# Estimates from a network trained on simulations for real and hypothetical materials (not calculations)

- Tl(0001)–h-BN monolayer interface: ML-r2SCAN+rVV10 unrelaxed work of adhesion 0.3 J/m²
- TaS2–ZrNCl monolayer interface: ML-r2SCAN+rVV10 unrelaxed work of adhesion 0.2 J/m²
- Pt3Sn(111)–HfSe2 monolayer interface: ML-r2SCAN+rVV10 unrelaxed work of adhesion 0.8 J/m²
- Ti2CCl2–ZrNCl monolayer interface: ML-r2SCAN+rVV10 unrelaxed work of adhesion 0.2 J/m²
- Ta2Se–HfSe2 monolayer interface: ML-r2SCAN+rVV10 unrelaxed work of adhesion 0.4 J/m²
- Nb(100)–HfSe2 monolayer interface: ML-r2SCAN+rVV10 unrelaxed work of adhesion 2.3 J/m²
- AuIn2(111)–MoTe2 monolayer interface: ML-r2SCAN+rVV10 unrelaxed work of adhesion 0.5 J/m²
- NbN(100)–GaTe monolayer interface: ML-r2SCAN+rVV10 unrelaxed work of adhesion 0.9 J/m²
- monolayer GaS on ZrN(100): ML-r2SCAN+rVV10 unrelaxed work of adhesion 1.5 J/m²
- Mg(10-10)–Sb2Te3 monolayer interface: ML-r2SCAN+rVV10 unrelaxed work of adhesion 0.8 J/m²
- monolayer MoSSe (S side down) on Ir(111): ML-r2SCAN+rVV10 unrelaxed work of adhesion 1.4 J/m²
- Mg(0001)–α-In2Se3 monolayer (tetrahedral In down) interface: ML-r2SCAN+rVV10 unrelaxed work of adhesion 1.0 J/m²
- Re(10-10)–ZrS3 monolayer interface: ML-r2SCAN+rVV10 unrelaxed work of adhesion 4.9 J/m²
- Pt(110)–WSe2 monolayer interface: ML-r2SCAN+rVV10 unrelaxed work of adhesion 1.4 J/m²
- NiSi2(111)–α-In2Se3 monolayer (tetrahedral In down) interface: ML-r2SCAN+rVV10 unrelaxed work of adhesion 0.3 J/m²
- TiN(100)–PtSe2 monolayer interface: ML-r2SCAN+rVV10 unrelaxed work of adhesion 1.0 J/m²
- monolayer α-In2Se3 (octahedral In down) on Pd(100): ML-r2SCAN+rVV10 unrelaxed work of adhesion 2.1 J/m²
- monolayer InSe on Ti3C2Cl2: ML-r2SCAN+rVV10 unrelaxed work of adhesion 0.2 J/m²
- HfTe2–SnS monolayer interface: ML-r2SCAN+rVV10 unrelaxed work of adhesion 0.3 J/m²
- Cu3Au(111)–SnO monolayer interface: ML-r2SCAN+rVV10 unrelaxed work of adhesion 1.2 J/m²
- Pb(110)–HfS2 monolayer interface: ML-r2SCAN+rVV10 unrelaxed work of adhesion 0.5 J/m²
- Tl(10-10)–MoSe2 monolayer interface: ML-r2SCAN+rVV10 unrelaxed work of adhesion 0.4 J/m²
- In(001)–α-In2Se3 monolayer (octahedral In down) interface: ML-r2SCAN+rVV10 unrelaxed work of adhesion 0.5 J/m²
- AuAl2(111)–antimonene monolayer interface: ML-r2SCAN+rVV10 unrelaxed work of adhesion 0.9 J/m²